Values estimated by a neural network for known or invented materials (not first-principles results).

| formula | space group | method | predicted direct gap Eg^dir [eV] |
|---|---|---|---|
| barium selenide (BaSe) | #225 | ML-r2SCAN+rVV10 | 2.55 |
| inverse spinel copper(II) gallate | #91 | ML-r2SCAN | 1.16 |